Estimates, from a fitted model

Importantly, the ML-estimated melting point T_m of InH3 (indium hydride) is 231 kelvin.

Importantly, the ML-estimated room-temperature thermal conductivity of CdHg2MoO6 (cadmium mercury molybdenum oxide) [P-1, no. 2] is 2.64 W/mK.

Importantly, the ML-estimated out-of-plane lattice constant of Li3TiBr6 (lithium titanium bromide) [R-3, no. 148] is 14.95 Å.

Importantly, the ML-estimated out-of-plane lattice constant of Fe1.96Co0.04Ni0.721O0.159 (iron cobalt nickel oxide) [P-31m, no. 162] is 4.247 Å.